Task: estimate the ML-r2SCAN with spin–orbit coupling result for Cs3TlBr6 [P21/c, no. 14].
Answer: r2SCAN gap with the coupling 2.13 eV

Task: estimate the ML-HSE result for HfAgSi [Pnma].
Answer: predicted band gap with spin-orbit coupling 0.00 eV

Task: estimate the ML-r²SCAN result for BaAlGa2Si [Imm2, no. 44].
Answer: resistivity times mean free path 22.3 ×10⁻¹⁶ Ω m²

Task: estimate the ML-r²SCAN result for UTiZnC [R3m, no. 160].
Answer: reflectance (450 nm) 47.4 %

Q: What does ML-r²SCAN give for RhAuB [Fddd]?
A: The interband ε2 (3 eV) is 13.1.

Q: What does ML-r²SCAN give for Pd2AgSn [P4/mmm]?
A: The reflectance (450 nm) is 47.1 %.

Task: estimate the ML-PBEsol+U result for Yb2O2S [P-3m1].
Answer: strongest infrared line 360 cm-1

Task: estimate the ML-r²SCAN result for W3CuZn2 [P4/mmm, no. 123].
Answer: reflectance (650 nm) 54.9 %

Task: estimate the ML-r²SCAN result for GaAg3Se4 [P-1, no. 2].
Answer: elastic constant (C33) 64 GPa

Task: estimate the ML-r²SCAN result for Y3SiC2O9F3 [P2, no. 3].
Answer: bulk over shear modulus 2.11

Task: estimate the ML-r²SCAN result for Ba3Pd7Sn2 [R-3m, no. 166].
Answer: Young's modulus 66 GPa

Task: estimate the ML-r2SCAN+rVV10 result for C29H29NO8S2 [P1, no. 1].
Answer: transverse sound speed 1.85 km/s

Q: What does ML-r²SCAN give for AgRuSO6 [P-31c, no. 163]?
A: The Young's modulus is 85 GPa.

Q: What does ML-r²SCAN give for BeZr2SiTe2 [P-4m2]?
A: The states at the Fermi level is 0.229 per eV per atom.

Task: estimate the ML-r2SCAN+rVV10 result for delafossite CuCrO2 (1-102) deposited on orthorhombic BaTiO3 (010), coincidence cell 2.
Answer: shortest distance across 1.93 Å

Q: What does ML-r2SCAN+rVV10 give for RhF3 [C2/m, no. 12]?
A: The widest phonon gap is 44 cm-1.